RbPaO3 (space group Pm-3m) by ML-r2SCAN shifted to the HSE06 gap -> efficiency of an ideal solar cell 0.5 μm thick by direct absorption 0.0 %
Mg(ScO)4(PO4)4 (space group No. 1) by ML-r2SCAN+U shifted to the HSE06 gap -> refractive index at 589 nm 1.63
Ca3Ni2Ge3 (space group No. 63) by ML-DFT-r2SCAN -> reflectance (633 nm) 47.6 %
CaTa2Zn2Cd2S10 (space group No. 7) by ML-r2SCAN+rVV10 -> distance to the next conduction band 0.09 eV
LaNbO4 (space group No. 15) by ML-DFT-r2SCAN -> electron polaron binding 240 meV
MgMnV4O12 (space group No. 1) by ML-r2SCAN+U -> largest atomic moment 4.0 μB
Pm-3m KMgF3(110) on P-3m1 HfS2(0001) by ML-r2SCAN+rVV10 -> interface dipole 0.07 eV
Ti2Mg2RuSb (space group P-3m1) by ML-DFT-r2SCAN -> size of the spin polarisation at Fermi level 1.9 %